monoclinic AsGaTe (P2_1/c) by ML-DFT (r2SCAN) -> low-frequency dielectric constant 12.4
hetaerolite (zinc manganese oxide) by ML-r2SCAN+U and HSE06 -> low-frequency dielectric constant 11.1
rhombohedral As2B2BaO7 (R32) by ML-DFT (r2SCAN) -> low-frequency dielectric constant 8.7
cubic Er2O4Sr (Fd-3m) by ML-DFT (r2SCAN) -> low-frequency dielectric constant 12.9
monoclinic Mg5O6Sr (C2/m) by ML-r2SCAN, with HSE06's ε∞ -> low-frequency dielectric constant 19.2
rhombohedral N2O5Zn2 (R3m) by ML-DFT (r2SCAN) -> low-frequency dielectric constant 7.9
monoclinic Hf3O8Sr2 (C2/m) by ML-DFT (r2SCAN) -> low-frequency dielectric constant 14.2
CdZn7Se8 (F-43m) by ML-r2SCAN and r2SCAN+rVV10 -> low-frequency dielectric constant 9.6
hexagonal In3P4Sc (P6_3mc) by ML-hybrid DFT (HSE06) -> low-frequency dielectric constant 11.3
monoclinic AlLiMg2S4 (Cm) by ML-r2SCAN and HSE06 -> low-frequency dielectric constant 6.53
monoclinic Ba2CoO6S (P2_1) by ML-r2SCAN+U and HSE06 -> low-frequency dielectric constant 12.0
MgBePoS (Cmmm) by ML-DFT (r2SCAN) -> low-frequency dielectric constant 10.7